ML-r2SCAN meta-GGA predicts that Ca2TeF2 (space group P-3m1, trigonal) has a formation energy from the elements of -3.21 eV atom⁻¹.